# Machine-learning estimates for real and hypothetical materials

41.8Ta₂O₅·29.8TiO₂·18.4GeO₂·9.9WO₃ glass
functional: ML-r²SCAN+rVV10
remark: a learned potential made the glass
elastic modulus (E): 85 GPa

amorphous Se14Sn6Sb80
functional: ML-r²SCAN+rVV10
remark: a learned potential made the glass
elastic modulus (E): 30.5 GPa

Al₀.₈₉Ba₀.₁₁O₁.₀₈₇N₀.₂₃₉ glass
functional: ML-r²SCAN+rVV10
remark: a learned potential made the glass
elastic modulus (E): 135 GPa

(ZrO₂)₀.₉₃₆(Al₂O₃)₀.₀₆₄ glass
functional: ML-r²SCAN+rVV10
remark: a learned potential made the glass
elastic modulus (E): 142 GPa